# Machine-learning estimates for possibly hypothetical materials (not calculations)

InxAl1−xP (x = 0.25)/GaAs1−xSbx (x = 0.25) heterojunction (substrate: GaAs(001)) by ML-HSE06 + spin-orbit coupling (remark: this method failed a lab check) → electron barrier from the first layer into the second 0.12 eV